Approximate values: calculated results with some random noise added.

Density functional theory with approximate r2SCAN puts the E(interstitial in In<sub>0.5</sub>Ga<sub>0.5</sub>As bulk) − E(main interface site) for the In<sub>0.5</sub>Al<sub>0.5</sub>As/In<sub>0.5</sub>Ga<sub>0.5</sub>As(001) heterojunction with an interfacial H interstitial (sheet concentration of 1.44×10¹⁴ atoms/cm²) at -0.04 eV.
Density functional theory with approximate r2SCAN puts the relative energy (Ga site in bulk-like GaN vs. main interface site) for Fe_Ga or Fe_In at the In<sub>0.25</sub>Ga<sub>0.75</sub>N/GaN(0001) interface (sheet concentration of 2.85×10¹⁴ atoms/cm²) (remark: a nearly equal site gives another shift) at about 0.0 eV.
Based on approximate r2SCAN, the energy change on moving the impurity from the main interface site to a substitutional site in the second atomic layer of Si for Si<sub>0.5</sub>Ge<sub>0.5</sub> on (001) Si with P substitution for either Ge or Si at the interface (sheet concentration of 1.69×10¹⁴ atoms/cm²) (remark: the alloy is an ordered stand-in) is estimated at about 0.02 eV.
Estimated energy change on moving the impurity from the main interface site to a substitutional site in the second atomic layer of Ge for GaAs on Ge(001) with N incorporated on Ge sites at the interface (sheet concentration of 1.55×10¹⁴ atoms/cm²) (approximate r2SCAN): -0.03 eV.
Evaluating the relative energy (Al site in bulk-like AlAs vs. main interface site) for Si_Al or Si_Ga at the AlAs/GaAs(001) interface (sheet concentration of 1.56×10¹⁴ atoms/cm²) with approximate r2SCAN gives about 0.0 eV.
Approximate HSE06 puts the relative energy (Si site in bulk-like Si<sub>0.75</sub>Ge<sub>0.25</sub> vs. main interface site) for In in place of Ge or Si at the interface of Si on Si0.75Ge0.25(001) (1.66×10¹⁴ per cm²) (remark: the alloy is an ordered stand-in) at about 0.0 eV.
According to approximate r2SCAN, the relative energy (Al site in bulk-like Al<sub>0.5</sub>Ga<sub>0.5</sub>As vs. main interface site) for Si in place of Al or Ga at the interface of Al0.5Ga0.5As on GaAs(001) (1.56×10¹⁴ per cm²) equals -0.02 eV.
Modelling the H interstitial at the interface between Ge and the Si(111) substrate (sheet concentration of 1.95×10¹⁴ atoms/cm²) with approximate r2SCAN, one finds that the interstitial energy in the silicon interior with respect to the main interface site is 0.02 eV.
In approximate r2SCAN, the ΔE vs. main interface site (Al site, Al<sub>0.5</sub>Ga<sub>0.5</sub>As atomic layer 1) associated with Cd_Al or Cd_Ga at the Al<sub>0.5</sub>Ga<sub>0.5</sub>As/GaAs(001) interface (sheet concentration of 1.56×10¹⁴ atoms/cm²) is about 0.0 eV.
If you need the relative energy (As site in bulk-like In<sub>0.5</sub>Al<sub>0.5</sub>As vs. main interface site) for N in place of As at the interface of In0.5Al0.5As on In0.5Ga0.5As(001) (1.44×10¹⁴ per cm²), approximate r2SCAN gives 0.00 eV.
As for interstitial Cl at the Si<sub>0.75</sub>Ge<sub>0.25</sub>/Si(001) interface (sheet concentration of 1.69×10¹⁴ atoms/cm²) (remark: the alloy is an ordered stand-in), the E(interstitial in Si<sub>0.75</sub>Ge<sub>0.25</sub> bulk) − E(main interface site) with approximate HSE06 comes out at about 0.02 eV.
What does approximate r2SCAN give for the relative energy (In site in bulk-like In<sub>0.25</sub>Ga<sub>0.75</sub>N vs. main interface site) of Mg_Ga or Mg_In at the In<sub>0.25</sub>Ga<sub>0.75</sub>N/GaN(0001) interface (sheet concentration of 2.85×10¹⁴ atoms/cm²)? -0.07 eV.
In approximate r2SCAN, the energy change on moving the impurity from the main interface site to a substitutional site in the second atomic layer of Si associated with S replacing Ge or Si at the interface between Ge and the Si(111) substrate (sheet concentration of 1.95×10¹⁴ atoms/cm²) is -0.01 eV.
Turning to Sn_Ga or Sn_In at the In<sub>0.5</sub>Ga<sub>0.5</sub>As/InP(001) interface (sheet concentration of 1.43×10¹⁴ atoms/cm²), the approximate r2SCAN relative energy ΔE at the substitutional In site in the third atomic layer of InP (main interface site taken as zero) amounts to 0.09 eV.
Within the approximate r2SCAN approximation, the relative energy (N site in bulk-like Al<sub>0.25</sub>Ga<sub>0.75</sub>N vs. main interface site) for As substituting for N at the Al<sub>0.25</sub>Ga<sub>0.75</sub>N/GaN(0001) heterointerface (sheet concentration of 2.85×10¹⁴ atoms/cm²) takes the value 0.35 eV.
The value we adopt for the approximate r2SCAN energy change on moving the impurity from the main interface site to a substitutional site in the third atomic layer of Si of Be in place of Ge or Si at the interface of Ge on Si(110) (1.59×10¹⁴ per cm²) is about 1.06 eV.
Based on approximate r2SCAN, the E(interstitial in GaN bulk) − E(main interface site) for the In<sub>0.25</sub>Ga<sub>0.75</sub>N/GaN(0001) heterojunction with an interfacial Cl interstitial (sheet concentration of 2.85×10¹⁴ atoms/cm²) is estimated at 1.2 eV.
With the approximate r2SCAN functional, the ΔE (replacing N in GaN atomic layer 6, with respect to the main interface site) for C substituting for N at the AlN/GaN(0001) heterointerface (sheet concentration of 2.85×10¹⁴ atoms/cm²) works out to 0.0 eV.
